ML estimates for known or invented materials.

1. amorphous Hf0.9Lu0.1O1.95/1L WSe2 interface: ML-r²SCAN with hybrid band edges (remark: a learned potential made the glass; this method failed a lab check) conduction band offset (CBO, Hf0.9Lu0.1O1.95 relative to WSe2) 1.63 eV